Formula & Symmetry & Case & Theory & Remark & Result \\
\hline
LaCuOSe(100) [P4/nmm] covered by Ag$_{3}$AsS$_{4}$(110) [Pmn2$_{1}$] & - & - & ML-r²SCAN+rVV10 with HSE06 band edges & - & valence band lineup (Ag$_{3}$AsS$_{4}$ measured from LaCuOSe) -0.77 eV \\
interface of β-Al$_{1.25}$In$_{0.25}$Ga$_{0.5}$O$_{3}$ with β-AlGa$_{0.5}$In$_{0.5}$O$_{3}$ on a (010) β-Al$_{0.5}$Ga$_{1.5}$O$_{3}$ substrate & - & - & an ML model of a dielectric-dependent hybrid + SOC & this method failed a lab check & conduction band lineup (β-AlIn$_{0.5}$Ga$_{0.5}$O$_{3}$ measured from β-Al$_{1.25}$In$_{0.25}$Ga$_{0.5}$O$_{3}$) -0.78 eV \\
NiPdSi$_{2}$ & Cmcm, No. 63 & (150) face & ML-RPBE & - & DFT-RPBE adsorption energy E$_{ads}$ of O -0.59 eV \\
Hf$_{3}$Nd$_{5}$N$_{8}$ & Pmc2$_{1}$, No. 26 & - & ML-r2SCAN & - & plasma frequency 3.46 eV \\